a-Si0.12As0.33Te0.55 by ML-r2SCAN+rVV10 (remark: a learned potential made the glass) => mass density ρm 5.0 g/cm^3
a-Te0.59Nb0.3La0.11O2.095 by ML-r2SCAN+rVV10 (remark: a learned potential made the glass) => mass density ρm 5.3 g/cm^3
amorphous Si64Al22Ca11Ti3 oxide by ML-r2SCAN+rVV10 (remark: a learned potential made the glass) => mass density ρm 2.5 g/cm^3
a-Sn0.44Te0.28La0.28O1.86 by ML-r2SCAN+rVV10 (remark: a learned potential made the glass) => mass density ρm 6.0 g/cm^3